Estimated by a model fitted to DFT

With ML-estimated hybrid DFT (HSE06), we obtain for a vacancy on the tin sublattice neighboring chromium at an interstitial site in rutile O2Sn (P42/mnm, No. 136) a binding energy ((V_Sn-Cr_i) (q = -2) formed from V_Sn (q = -3) + Cr_i (q = +1), > 0 is attractive) of 5.63 eV. With ML-hybrid DFT (HSE06), we obtain for a tin substitutional on zinc neighboring cobalt at an interstitial site in OZn a binding energy ((Sn_Zn-Co_i) (q = +4) formed from Sn_Zn (q = +2) + Co_i (q = +2), > 0 is attractive) of -1.84 eV. Calculations on beryllium at an interstitial site neighboring nitrogen at an interstitial site in m-HfO2 with estimated hybrid DFT (HSE06) yield a binding energy ((Be_i-N_i) (q = +5) formed from Be_i (q = +2) + N_i (q = +3), > 0 is attractive) of -0.83 eV. Calculations on a gallium substitutional on tungsten neighboring copper at an interstitial site in 2H-Se2W (P63/mmc, No. 194) with ML-hybrid DFT (HSE06) yield a binding energy ((Ga_W-Cu_i) (q = -2) formed from Ga_W (q = -3) + Cu_i (q = +1), > 0 is attractive) of 1.35 eV. With ML-hybrid DFT (HSE06), we obtain for B on Zn's site next to Sr on Ga's site in InGaZnO4 (P2/m) (an ordered alloy) a binding energy ((B_Zn-Sr_Ga) (q = +1) formed from B_Zn (q = +1) + Sr_Ga (q = 0), > 0 is attractive) of 0.78 eV. With ML-hybrid DFT (HSE06), we obtain for a vacancy on the zinc sublattice neighboring fluorine at an interstitial site in TeZn a binding energy (n-type limit, EF = Ec, > 0 is attractive) of -0.74 eV. With surrogate DFT (r2SCAN), we obtain for interstitial vanadium diffusion in rutile GeO2 (+1 charge state) a migration barrier of 0.92 eV. With ML-predicted hybrid DFT (HSE06), we obtain for a niobium substitutional on aluminum neighboring a sulfur substitutional on oxygen in θ-Al2O3 a binding energy (neutral pair from neutral constituents, > 0 is attractive) of 0.49 eV. Calculations on a beryllium substitutional on silicon neighboring beryllium at an interstitial site in alpha-quartz O2Si with surrogate hybrid DFT (HSE06) yield a binding energy (neutral pair from neutral constituents, > 0 is attractive) of 9.37 eV. With surrogate hybrid DFT (HSE06), we obtain for a bromine substitutional on oxygen neighboring iron at an interstitial site in A-type La2O3 a binding energy ((Br_O-Fe_i) (q = +4) formed from Br_O (q = +1) + Fe_i (q = +3), > 0 is attractive) of -0.18 eV. With ML-predicted hybrid DFT (HSE06), we obtain for a sulfur substitutional on carbon neighboring an antimony substitutional on silicon in 3C-CSi a binding energy ((S_C-Sb_Si) (q = +1) formed from S_C (q = +2) + Sb_Si (q = +1) + 2 e⁻, > 0 is attractive) of -0.48 eV. With surrogate hybrid DFT (HSE06), we obtain for an aluminum substitutional on zinc neighboring a silicon substitutional on zinc in zinc-blende SZn (F-43m, No. 216) (remark: shallow levels aren't counted) a (3+/+) defect level above the top of the valence band of 1.95 eV. With ML-predicted hybrid DFT (HSE06), we obtain for a carbon substitutional on arsenic neighboring a scandium substitutional on gallium in AsGa a binding energy ((C_As-Sc_Ga) (q = -1) formed from C_As (q = -1) + Sc_Ga (q = 0), > 0 is attractive) of 0.19 eV. Calculations on an iodine substitutional on oxygen neighboring a silicon substitutional on copper in cuprite (Cu2O) with estimated hybrid DFT (HSE06) (remark: shallow levels aren't counted) yield a (+/0) defect level above the top of the valence band of 0.67 eV. Calculations on interstitial cadmium (Cd_i) diffusion in zircon-type HfO4Si (neutral) with ML-estimated DFT (r2SCAN) yield a migration barrier of 0.24 eV. Calculations on a hafnium substitutional on aluminum neighboring oxygen at an interstitial site in AlN with ML-predicted hybrid DFT (HSE06) yield a binding energy (neutral pair from neutral constituents, > 0 is attractive) of 2.68 eV. With ML-hybrid DFT (HSE06), we obtain for Sc on B's site next to Zn on B's site in h-BN (P63/mmc) a binding energy (EF = Ev + Eg/2, > 0 is attractive) of 0.08 eV. Calculations on interstitial selenium (Se_i) diffusion in zircon-type O4SiZr (neutral) with estimated DFT (r2SCAN) yield a migration barrier of 0.37 eV. Calculations on a beryllium substitutional on yttrium neighboring a vacancy on the oxygen sublattice in cubic O3Y2 (Ia-3, No. 206) with estimated hybrid DFT (HSE06) (remark: shallow levels aren't counted) yield a (2+/+) defect level above the top of the valence band of 0.8 eV. With ML-estimated hybrid DFT (HSE06), we obtain for Al on Ce's site next to interstitial Mn in ceria (CeO2) (Fm-3m) a binding energy (neutral pair from neutral constituents, > 0 is attractive) of 3.42 eV. Calculations on interstitial zirconium (Zr_i) diffusion in fluorite-type CaF2 (+2 charge state) with ML-DFT (r2SCAN) yield a migration barrier of 2.27 eV. Calculations on a calcium substitutional on zirconium neighboring manganese at an interstitial site in ordered Hf0.5Zr0.5O2 (Pc, No. 7) (long-range-ordered alloy) with ML-estimated hybrid DFT (HSE06) yield a binding energy ((Ca_Zr-Mn_i) (q = +3) formed from Ca_Zr (q = -1) + Mn_i (q = +4), > 0 is attractive) of 2.12 eV. With ML-predicted hybrid DFT (HSE06), we obtain for Se on Si's site next to interstitial Li in diamond cubic Si (Fd-3m) a binding energy ((Se_Si-Li_i) (q = 0) formed from Se_Si (q = 0) + Li_i (q = +1) + e⁻, > 0 is attractive) of 0.54 eV. With ML-estimated hybrid DFT (HSE06), we obtain for a potassium substitutional on gallium neighboring copper at an interstitial site in GaN (remark: shallow levels aren't counted) a (2+/+) defect level above the top of the valence band of 0.22 eV.